# Properties predicted by machine learning (not calculations)

[ML-DFT-r2SCAN] tetragonal Ag1 K1 Nb1 Nd1 O5 [P4/nmm, #129]: refractive index = 1.99
[ML-DFT-r2SCAN] triclinic Hg1 In15 O24 [P1, #1]: refractive index = 2.30
[ML-r²SCAN+U and HSE06] rhombohedral F6 K1 U1 [R3̄, #148]: refractive index = 1.444
[ML-DFT-HSE06] trigonal Cr1 F6 K1 Zn1 [P3̄1c, #163]: refractive index = 1.427